Properties predicted by machine learning:

ML-DFT-r2SCAN run on tetragonal V2Mn(114) in I4/mmm finished: H2O adsorption energy (r2SCAN) = -0.9 eV